Surrogate-model predictions

{"formula": "Fm-3m Co2FeSi(110) on Fm-3m RbBr(110)", "xc": "ML-r2SCAN+rVV10", "remark": "this method failed a lab check: work of separation", "work of separation [J/m²]": 0.53}
{"formula": "Pnma Ru4Si3(001) on Pnnm FeP2(010)", "xc": "ML-r2SCAN+rVV10", "remark": "this method failed a lab check: work of separation", "work of separation [J/m²]": 3.32}
{"formula": "tetragonal BaTiO3(100) on Cs2Se3(010)", "xc": "ML-r2SCAN+rVV10", "work of separation [J/m²]": 0.64}
{"formula": "Fm-3m Na2O(110) on F-43m CdSe(110)", "xc": "ML-r2SCAN+rVV10", "work of separation [J/m²]": 0.61}